Surrogate-model predictions

R-3m KErS2(10-14) on I-42d CdSnAs2(110) | surrogate r2SCAN+rVV10 | work of separation (WoS) 0.49 J m⁻²
BaNiO₃(10-10)/Ba₃P₂O₈(0001) | surrogate r2SCAN+rVV10 | work of separation (WoS) 0.77 J m⁻²
Ni₂In₃(01-11)/Cu₂SiSe₃(010) | surrogate r2SCAN+rVV10 (remark: this method failed a lab check: work of separation) | work of separation (WoS) 1.13 J m⁻²
P63/mmc Ru2B3(10-10) on R3m GeTe(11-20) | surrogate r2SCAN+rVV10 (remark: this method failed a lab check: work of separation) | work of separation (WoS) 1.71 J m⁻²
Nb(110) on Pd2Si(11−21) (Fe2P structure) | surrogate r2SCAN+rVV10 (remark: this method has passed no lab check, and failed one on pairs that react) | interfacial cleavage energy 3.75 J m⁻²
rhombohedral GeTe(11-20)/AgAlS₂(101) | surrogate r2SCAN+rVV10 | work of separation (WoS) 0.67 J m⁻²
interface between Pd(001) and MgB-terminated aluminium diboride-structured MgB₂(10−14) | surrogate r2SCAN+rVV10 (remark: this method has passed no lab check, and failed one on pairs that react) | interfacial cleavage energy 3.75 J m⁻²
MgPd(111)/ZrTe₅(010) | surrogate r2SCAN+rVV10 | work of separation (WoS) 1.23 J m⁻²
BaTe₂(112)/MgSiN₂(100) | surrogate r2SCAN+rVV10 | work of separation (WoS) 1.07 J m⁻²
TaC(100)/rhombohedral CuAlO₂(01-12) | surrogate r2SCAN+rVV10 (remark: this method failed a lab check: work of separation) | work of separation (WoS) 0.87 J m⁻²
Pd₃S(001)/TaB₂(10-11) | surrogate r2SCAN+rVV10 | work of separation (WoS) 2.7 J m⁻²
NbB₂(0001)/cubic TaN(100) | surrogate r2SCAN+rVV10 | work of separation (WoS) 3.64 J m⁻²
Cs₂HgO₂(001)/ThCl₄(001) | surrogate r2SCAN+rVV10 | work of separation (WoS) 0.27 J m⁻²
Y₂BiO₂(101)/Co₂FeAl(111) | surrogate r2SCAN+rVV10 | work of separation (WoS) 2.25 J m⁻²
P213 RuGe(100) on P63mc CdS(11-20) | surrogate r2SCAN+rVV10 | work of separation (WoS) 1.31 J m⁻²
WN(10-10)/ZnRh₂O₄(110) | surrogate r2SCAN+rVV10 (remark: this method failed a lab check: work of separation) | work of separation (WoS) 2.08 J m⁻²